Estimates, from a fitted model

# ML-estimated second-order elastic constant C11 [GPa]; ML-estimated shear modulus [GPa]; ML-estimated heat of formation [eV/atom]; ML-estimated point of fusion [K]
Sr0.85Ba0.15, 16.8, 5.6, -0.01, 940
F2, 6.3, 3.52, -0.22, 78
LaNi, 70, 13.8, -0.27, 1100
YNi2B2Br, 233, 57, -0.77, 1600
ErRu4Sb12, 176, 52, -0.33, 1400
Hg3WO5, 111, 20.1, -1.20, 890
Pd3Ni, 226, 59, -0.04, 1600
YbBaO3 (P63cm), 190, 49.9, -3.31, 2300
CeDy2AlGe12Ru4, 200, 60, -0.56, 1400
CrFePd, 207, 67, -0.04, 1500
Pr3SiSb3O14, 199, 55, -2.73, 1800
Fe0.47Ni0.53, 255, 78, -0.06, 1700
Tb0.25Ho0.75, 73, 24.8, -0.08, 1600
hexagonal In3Cu9.96P0.04 (P63/m, #176), 154, 40.7, -0.05, 1100
ErCo2Al2C, 264, 80, -0.52, 1700
Ba6Y3Ag7, 42.7, 11.6, -0.22, 920
TaNbV, 260, 48.9, -0.06, 2300
InAg, 85, 18.2, -0.07, 670
Cu0.96Co0.04, 179, 50.0, 0.03, 1200
Mg3Al2Si3S12, 103, 32.1, -1.26, 1200
MnCu, 130, 49.1, -0.02, 1300
Mo3P7, 326, 126, -0.52, 1800
Mn0.53Pt3.47, 297, 81, -0.19, 1800
SrLiF3, 132, 47.1, -3.83, 1200